| crystal | space group | method | result |
|---|---|---|---|
| SrMg$_{4}$Al$_{2}$Ga$_{3}$Pt$_{5}$ | Immm, No. 71 | ML-DFT (r2SCAN) | plasma frequency 4.93 eV |
| Zr$_{3}$Cd$_{3}$N | Fd-3m, No. 227 | ML-DFT (r2SCAN) | bulk modulus 121 GPa |
| Ca3In2F12 | Cmmm | ML-DFT (r2SCAN) | hole mass 10.6 m_e |
| Fr$_{2}$NaGdH$_{2}$F$_{4}$ | P2$_{1}$/m, No. 11 | ML-hybrid DFT (HSE06) | estimated band gap 5.15 eV |